ML-r²SCAN predicts that AlAs(110) with a NiSb overlayer has an interfacial energy per unit area (γ_int) of 1.00 J m-2. ML-r²SCAN predicts that HfSi2 on F-terminated diamond(110) has an interfacial energy per unit area (γ_int) of -3.49 J m-2. ML-r²SCAN predicts that AlGaAs2(110) with an YGa overlayer has an interfacial energy per unit area (γ_int) of -0.49 J m-2. ML-r²SCAN gives GaP(100) with a HfNi2Ga overlayer an interfacial energy per unit area (γ_int) of 0.60 J m-2. ML-r²SCAN gives BeTe(001) with a V3Pt overlayer an interfacial energy per unit area (γ_int) of 1.44 J m-2. ML-r²SCAN gives diamond(111) with an YGa overlayer an interfacial energy per unit area (γ_int) of 2.83 J m-2. ML-r²SCAN predicts that Nb3Ge on InGaP2(001) has an interfacial energy per unit area (γ_int) of -0.10 J m-2. ML-r²SCAN predicts that InGaP2(001) with a ScIr overlayer has an interfacial energy per unit area (γ_int) of 0.27 J m-2. ML-r²SCAN predicts that CdSe(0001) with a Hf2Ga3 overlayer has an interfacial energy per unit area (γ_int) of 0.18 J m-2. ML-r²SCAN predicts that 3C-SiC(110) with an YCu2 overlayer has an interfacial energy per unit area (γ_int) of 1.61 J m-2. ML-r²SCAN predicts that HfGe2 on GaN(000-1) has an interfacial energy per unit area (γ_int) of 0.49 J m-2. ML-r²SCAN gives Ga2AsSb(001) with a PtPb4 overlayer an interfacial energy per unit area (γ_int) of 0.52 J m-2. ML-r²SCAN gives 6H-SiC(000-1) with a TiAl2 overlayer an interfacial energy per unit area (γ_int) of 1.59 J m-2. ML-r²SCAN predicts that β-Ga2O3(001) with a NbNi3 overlayer has an interfacial energy per unit area (γ_int) of 1.27 J m-2. ML-r²SCAN gives 6H-SiC(0001) with a TaRh3 overlayer an interfacial energy per unit area (γ_int) of 0.93 J m-2. ML-r²SCAN predicts that CdZnTe2(001) with a Ti3Pt5 overlayer has an interfacial energy per unit area (γ_int) of 1.03 J m-2. ML-r²SCAN gives c-BN(110) with a ZrCu5 overlayer an interfacial energy per unit area (γ_int) of 3.15 J m-2. ML-r²SCAN predicts that 3C-SiC(110) with an α-FeSi2 overlayer has an interfacial energy per unit area (γ_int) of 2.38 J m-2. ML-r²SCAN gives InGaAs2(001) with a PtGa2 overlayer an interfacial energy per unit area (γ_int) of 0.85 J m-2. ML-r²SCAN predicts that AlGaAs2(001) with a Sc5Sn3 overlayer has an interfacial energy per unit area (γ_int) of -0.55 J m-2. ML-r²SCAN predicts that GaAs(100) with a Pt3Pb overlayer has an interfacial energy per unit area (γ_int) of -0.28 J m-2. ML-r²SCAN predicts that BP(110) with a TiSb2 overlayer has an interfacial energy per unit area (γ_int) of 1.62 J m-2. ML-r²SCAN predicts that PtIn2 on O-terminated diamond(110) has an interfacial energy per unit area (γ_int) of 1.81 J m-2. ML-r²SCAN gives GaN(000-1) with a TaB overlayer an interfacial energy per unit area (γ_int) of 1.79 J m-2.